Calculated results with some random noise added

1. beta-Si3N4, nearest-neighbour configuration of the Mg_Si substitutional defect and the O_i defect: approximate HSE06 (remark: the host may rearrange around Mg_Si–O_i(-4); Mg_Si–O_i(-4) may not be converged; Mg_Si–O_i can rearrange into a lower defect) thermodynamic charge transition level (-2/-4) from the valence band 3.37 eV
2. wurtzite AlN, Ge_Al-Hf_Al complex: approximate HSE06 location of ε(+2/0) above the valence band edge 3.41 eV
3. sapphire (Al2O3), nearest-neighbour configuration of Hf on the Al sublattice and a single C atom replacing O: approximate HSE06 (remark: C_O–Hf_Al(+5) may not be converged; C_O–Hf_Al(+4) may not be converged; the host may rearrange around C_O–Hf_Al(+4); the host may rearrange around C_O–Hf_Al(+5)) transition level for +5/+4 relative to the VBM 1.08 eV
4. silicon-I, vanadium interstitial: approximate HSE06 double donor level (+2/+1) above E_v 0.71 eV
5. 4H-SiC, nearest-neighbour configuration of the Be_Si substitutional defect and one B atom in place of a host Si atom: approximate HSE06 thermodynamic charge transition level (-1/-2) from the valence band 1.35 eV
6. B4 ZnO, 1NN complex of a single O vacancy with Sn at a site normally held by Zn: approximate HSE06 (remark: Sn_Zn–v_O(+4) may not be converged) (+4/+2) level measured from the valence band maximum -0.22 eV
7. hafnon, HfSiO4, one H atom in an interstitial position paired with the Y-on-Hf substitution at nearest-neighbour distance: approximate HSE06 energy of the 0/-2 transition above the valence band top 5.17 eV
8. Si2N2O (Cmc21), F_O-V_N complex: approximate HSE06 (remark: F_O–v_N(0) can rearrange into a lower defect; F_O–v_N can rearrange into a lower defect) 0/-1 level, VBM-referenced 4.83 eV
9. baddeleyite-type HfO2, nearest-neighbour pair of the Sc_Hf substitutional defect and the Al-on-Hf substitution: approximate HSE06 (remark: the host may rearrange around Al_Hf–Sc_Hf(0)) 0/-2 charge-state transition energy above the VBM 1.42 eV
10. hexagonal La2O3, V_O defect with substitutional Hf on the La site as its nearest neighbour: approximate HSE06 ε(+2/+1) above the valence band maximum 4.57 eV
11. monoclinic ZrO2, Ge on Zr's site next to Mg on Zr's site: approximate HSE06 -2/-4 thermodynamic level (from VBM) 4.77 eV
12. bixbyite Y2O3, V_O defect in the first coordination shell of substitutional F on the O site: approximate HSE06 (remark: F_O–v_O(-1) has rearranged away from the named sites) thermodynamic charge transition level (-1/-2) from the valence band 5.38 eV
13. low quartz (SiO2), C at a Si site next to a Cu_i interstitial: approximate HSE06 (remark: C_Si–Cu_i(-2) can rearrange into a lower defect; the host may rearrange around C_Si–Cu_i(-2); some electrons of C_Si–Cu_i(-2) may be the host's own; C_Si–Cu_i(-3) can rearrange into a lower defect; the host may rearrange around C_Si–Cu_i(-3); some electrons of C_Si–Cu_i(-3) may be the host's own; C_Si–Cu_i(-3) may not be converged; C_Si–Cu_i can rearrange into a lower defect) location of ε(-2/-3) above the valence band edge 7.56 eV
14. zinc-blende CdTe, vacant Cd site in the first coordination shell of a single In atom replacing Cd: approximate HSE06 +1/-1 charge-state transition energy above the VBM 0.36 eV